These calculated values have been blurred a little, so none is exact

{"compound": "HfO2", "space_group": "Pca21", "system": "nearest-neighbor pair of Ti on the Hf site and Sc at a Hf site", "method": "approximate HSE06", "binding energy for all-neutral constituents [eV]": -0.32}